Machine-learning estimates, not calculations

* Al(001) coating on GeO$_{2}$(0001) (quartz type): estimated r2SCAN+rVV10 (remark: this method failed a lab check: a work of adhesion's change between two substrates) W$_{sep}$ 0.27 J m⁻²